compound	functional	remark	εs
amorphous Te32Ge16Sb22Se30	ML-r²SCAN	a learned potential made the glass	27.6
a-(In2O3)0.613(GeO2)0.306(TeO2)0.081	ML-r²SCAN	a learned potential made the glass	15.0